Surrogate-model predictions

formula & theory & remark & result \\
\hline
PrScO3 (001) (Pnma) on a BaB2Se6 (001) (Cmce) substrate & estimated r2SCAN+rVV10 & - & separation work 0.54 J/m² \\
TiGe2 (111) (Fddd) on a HfS2 (0001) (P-3m1) substrate & estimated r2SCAN+rVV10 & this method failed a lab check: work of separation & separation work 0.38 J/m² \\
SrNbO3 (010) (Pnma) on a SiGe (110) (F-43m) substrate & estimated r2SCAN+rVV10 & this method failed a lab check: work of separation & separation work 1.64 J/m² \\
ThP (100) (Fm-3m) on a GaAs (100) (F-43m) substrate & estimated r2SCAN+rVV10 & this method failed a lab check: work of separation & separation work 1.62 J/m² \\
Pd2Si (0001) (P-62m) on a LaSn3 (111) (Pm-3m) substrate & estimated r2SCAN+rVV10 & - & separation work 2.31 J/m² \\
Tl (10-10) (P6_3/mmc) on a CaNb2O6 (100) (Pbcn) substrate & estimated r2SCAN+rVV10 & this method failed a lab check: work of separation & separation work 0.71 J/m² \\
ScRh3 (110) (Pm-3m) on a TiC (100) (Fm-3m) substrate & estimated r2SCAN+rVV10 & - & separation work 3.26 J/m² \\
Ho (10-10) (P6_3/mmc) on a Pd3Sn (100) (Pm-3m) substrate & estimated r2SCAN+rVV10 & - & separation work 4.22 J/m² \\
TiAl (001) (P4/mmm) on a TiSi2 (001) (Cmcm) substrate & estimated r2SCAN+rVV10 & - & separation work 4.54 J/m² \\
C (100) (Fd-3m) on a ZnSnO3 (11-20) (R3c) substrate & estimated r2SCAN+rVV10 & - & separation work 3.23 J/m² \\
Y5Ge3 (0001) (P6_3/mcm) on an YNi2 (111) (Fd-3m) substrate & estimated r2SCAN+rVV10 & - & separation work 3.26 J/m² \\
FePt (101) (P4/mmm) on a Te2SO7 (110) (Pmn2_1) substrate & estimated r2SCAN+rVV10 & this method failed a lab check: work of separation & separation work 0.96 J/m² \\
Zn (0001) (P6_3/mmc) on a ZnCN2 (110) (I-42d) substrate & estimated r2SCAN+rVV10 & this method failed a lab check: work of separation & separation work 0.44 J/m² \\
Pm-3m TmAu(110) on P4mm BaTiO3(100) & estimated r2SCAN+rVV10 & this method failed a lab check: work of separation & separation work 2.55 J/m² \\
InSe (0001) (P6_3/mmc) on a TaVO5 (100) (Pnma) substrate & estimated r2SCAN+rVV10 & - & separation work 0.15 J/m² \\
Au (111) (Fm-3m) on a BaCu2O2 (112) (I4_1/amd) substrate & estimated r2SCAN+rVV10 & this method failed a lab check: work of separation & separation work 1.14 J/m² \\
Pm-3m YAg(110) on I4/mmm Gd2BiO2(101) & estimated r2SCAN+rVV10 & - & separation work 1.95 J/m² \\
Pb2OClF (010) (Cmme) on a BaZnF4 (010) (Cmc2_1) substrate & estimated r2SCAN+rVV10 & - & separation work 0.26 J/m² \\
P21/m TaSe3(001) on P4/nmm ZrS(001) & estimated r2SCAN+rVV10 & - & separation work 0.58 J/m² \\
In (001) (I4/mmm) on a Ca3BiN (110) (Pm-3m) substrate & estimated r2SCAN+rVV10 & this method failed a lab check: work of separation & separation work 1.13 J/m² \\
V2B3 (010) (Cmcm) on a Mg2Si (110) (Fm-3m) substrate & estimated r2SCAN+rVV10 & this method failed a lab check: work of separation & separation work 2.66 J/m² \\
ThRh3 (100) (Pm-3m) on a Ru5Si3 (100) (Pbam) substrate & estimated r2SCAN+rVV10 & - & separation work 4.88 J/m² \\
Ca(111) on Sr-ended SrHfO3(010) (orthorhombic perovskite structure) & estimated r2SCAN+rVV10 & this method failed a lab check: a work of adhesion's change between two substrates & ideal work of separation (W_sep) 1.01 J/m² \\
Nb-ended NbB2 (0001) (aluminium diboride structure)/Ca (111) interface & estimated r2SCAN+rVV10 & this method has passed no lab check, and failed one on pairs that react & ideal work of separation (W_sep) 2.15 J/m² \\